Estimates, from a fitted model

For each compound: ML-estimated characteristic Debye temperature [K]; ML-estimated bulk modulus K [GPa]
Cd2Ge | 231 59
CuTe0.04Rh2Se3.96 | 197 98
Sm0.1La0.9Te3 | 178 43.1
WN0.882C0.098 | 456 386
YNi4B4 | 562 202
Fe0.03C0.97 | 1134 183
rhodium monoxide | 392 232
Cr1.68Fe0.32GeC (P63/mmc) | 492 180
MnOs2 | 411 287
Bi6IrO12 | 221 71
NaMnBAsP | 289 43.7
LaGe2IrSn4 | 225 82
Zr4Sc2O | 312 105
NbVAu4 | 213 162
Mo0.2V0.8 | 366 182
NdSi2Cu2 | 417 109